Surrogate-model predictions

| Crystal | Space group | System | Method | Remark | Result |
|---|---|---|---|---|---|
| wurtzite GaN | P63mc | interstitial F next to interstitial Ga | surrogate HSE06 | - | E_bind (neutral defects, isolated defects minus complex) 3.63 eV |
| 4H-SiC | P63mc | In on C's site next to Mg on C's site | estimated HSE06 | shallow levels aren't counted | Ec − ε(+3/+2) 2.95 eV |